- ScNi/BP (001) Schottky junction: ML-r2SCAN with HSE06 band edges (remark: this method failed a lab check) Schottky barrier height for electrons 0.8 eV
- TiB2/InAlAs2 (110) Schottky junction: ML-r2SCAN with HSE06 band edges (remark: this method failed a lab check) Schottky barrier height for electrons 0.4 eV